Estimates, from a fitted model

For each compound: ML-estimated melting point [K]; ML-estimated enthalpy of formation [eV per atom]
Na4Zn3Ir3PbO13 1212 -1.4
Ga$_4$PbTe$_3$ 842 -0.39
SmYO3 2478 -3.9
Y$_{0.08}$Gd$_{0.92}$Mo$_{1.01}$O$_{0.015}$ 1534 -0.04
tetragonal GeSmW (space group P4/nmm, #129) 2016 -0.49
CoGdSi$_2$ 1838 -0.72
F$_3$H$_3$LaMg$_3$O$_3$ 1331 -2.8
As$_2$Gd$_6$In 1703 -0.9
BrNa$_3$Se 1115 -1.5
GaO2Rb (space group R-3c) 1631 -2.1
AgTl$_2$ 531 0.03
Tb26Rh8O9 1638 -1.6
Nd$_2$Ni$_3$Si$_5$ 1708 -0.78
SBi2 831 -0.19
N$_2$Xe 414 0.31
monoclinic I$_6$Na$_3$Tl (space group P2$_1$/c, #14) 579 -1.0